# Predictions of a model fitted to DFT

crystal, method, remark, work of separation (WoS) [J m⁻²]
P2_1/m Pt6Si5(001)/R3m MoS2(0001) junction, ML-r2SCAN+rVV10, this method failed a lab check, 0.8
P-3m1 MgBe2N2(0001) on I-42d CuGaSe2(103), ML-r2SCAN+rVV10, this method failed a lab check, 0.5
P2/c InNbO4(010)/P-1 HfZrO4(101) [baddeleyite (-101)] junction, ML-r2SCAN+rVV10, this method failed a lab check, 2.0
Pnma Fe3C(010)/Im-3m Ir3Ge7(100) junction, ML-r2SCAN+rVV10, this method failed a lab check, 3.3